According to ML-r²SCAN+rVV10, magnesium ditelluride (100) with a Ba2ZnN2(001) overlayer (remark: this method failed a lab check) has a work of separation of 0.67 J/m².
At the ML-r²SCAN+U level, Ni4Mn3O3(BO3)3(CO3) [P6_3] shows a shear modulus of 80 GPa.
According to ML-r²SCAN, Mg6ZnIn5 [P2/m] has an estimated band gap of 0.00 eV.
According to ML-r²SCAN, the (051) Si2HgPb3 surface [Amm2] has a surface energy of 0.39 J/m2.
At the ML-r²SCAN level, Cr3CoIr12 [P4/mmm] shows a plasma frequency of 5.83 eV.
At the ML-r²SCAN level, VIr on aluminum nitride (0001) shows an interface energy of 2.22 J/m².
At the ML-HSE06 + SOC level, a SiGe (28.125% Ge)/germanium heterostructure grown on Ge(110) (remark: this method failed a lab check) shows a hole barrier from the first layer into the second of -0.43 eV.
According to ML-r²SCAN, V4ZnGaN2 [P-6m2] has a shear modulus of 115 GPa.
According to ML-r²SCAN+rVV10, amorphous Si63Mg22Pb15 oxide (remark: a learned potential made the glass) has a formation energy of -2.80 eV/atom.
According to ML-r²SCAN+U+rVV10, the (100) surface of Li3FeF6 [Pna21] has a surface energy of 0.59 J/m2.
At the ML-r²SCAN level, the (001) surface of Zn4(CN2)N2 [Pnma] (from the bulk band edges) shows an ionization energy of 4.55 eV.
According to ML-r²SCAN on a learned potential's paths, Sn vacancy diffusion in ZrSn [Pnma] (path: the easiest) has a migration barrier of 0.61 eV.
According to ML-HSE06, LaIr2Sb [R-3m] has an estimated band gap of 0.00 eV.
At the ML-HSE06 + SOC level, an InAlAs (81.25% In)/AlGaSb (75% Al) heterostructure grown on InP(001) (remark: this method failed a lab check) shows an electron barrier from the first layer into the second of 0.80 eV.
At the ML-r²SCAN+rVV10 with HSE06 band edges level, Immm LiC(101) on F-43m HfPdSn(110) shows a valence offset (film less substrate) of -3.66 eV.
At the ML-r²SCAN+rVV10 level, a-Si0.67B0.33OxNy (N/(N+O) = 0.34) (remark: a learned potential made the glass) shows a formation energy of -2.12 eV/atom.